AlGaSb₂(001)/Zr₂Ga interface; ML-r²SCAN; specific interface energy γi: 0.26 J/m^2
NaTaO3/BiAl0.25Sc0.75O3 heterojunction on a (001) SrTiO3 substrate; an ML model of a dielectric-dependent hybrid with spin–orbit coupling (remark: this method failed a lab check); valence-band edge of the first layer above that of the second layer: -1.19 eV